Values estimated by a neural network for real and hypothetical materials:

Crystal & Symmetry & Functional & Result \\
\hline
Sc-Rh-Bi-Sn compound ScRhBiSn & No. 119 & ML-r2SCAN meta-GGA & volume-normalised absorption cross-section of a small spherical particle in water over 700–1350 nm 4.86 μm²/μm³ \\
LuYO2(O2) & No. 8 & ML-r2SCAN meta-GGA & lattice vibrational free energy at 100 K 62.2 meV per atom \\
Cu-Rh-Ir compound CuRhIr2 & No. 74 & ML-r2SCAN meta-GGA & absorptive part of the interband relative permittivity at 0.75 eV 121 \\
CeY2Cr5Sn3B12 & P-6m2 & ML-r2SCAN meta-GGA & bulk modulus 139 GPa \\